ML estimates for possibly hypothetical materials.

formula; method; W_ad (unrelaxed) [J/m²]
monolayer antimonene contacted by Mo(111); ML-r²SCAN+rVV10; 4.08
monolayer MoSSe (S side down) contacted by Rh(111); ML-r²SCAN+rVV10; 1.65
monolayer phosphorene contacted by Mo(111); ML-r²SCAN+rVV10; 5.60
monolayer antimonene contacted by Pb(111); ML-r²SCAN+rVV10; 0.42
monolayer ZrS2 contacted by Cu(110); ML-r²SCAN+rVV10; 1.32
monolayer WSSe (S side down) contacted by Cu(111); ML-r²SCAN+rVV10; 0.84
monolayer SnS2 contacted by PtTe2; ML-r²SCAN+rVV10; 0.26
monolayer MoSSe (S side down) contacted by HfSiS; ML-r²SCAN+rVV10; 0.30